Output of a DFT surrogate for possibly hypothetical materials (not first-principles results)

compound	space group	system	method	remark	(0/-) defect level above the top of the valence band [eV]
arsenious sulfide	C2/m	sulfur-on-arsenic antisite	ML-DD-RSH-CAM	further charges may be stable	0.67
Ca3Al3NbSi2O14	P321	Pt on Si's site	ML-r2SCAN with HSE06 band edges	further charges may be stable	3.92
Sr3Ta6Ge4O26	P-62m	Ta vacancy	ML-DD-RSH-CAM	further charges may be stable	3.00
BaAu2SnS4	C2221	Ba vacancy	ML-HSE06	further charges may be stable	0.04
Ag2SrRaTe2F2	P4mm	selenium-for-fluorine substitution	ML-r2SCAN with HSE06 band edges	further charges may be stable	0.23
Ga2MgTeO6	C2/c	iron-for-gallium substitution	ML-r2SCAN with HSE06 band edges	further charges may be stable	3.07
PdBaTeO6	P312	nitrogen-for-oxygen substitution	ML-HSE06	further charges may be stable	2.61
Ga4ZnSb4Te	Pnma	zinc monovacancy	ML-DD-RSH-CAM	further charges may be stable	0.00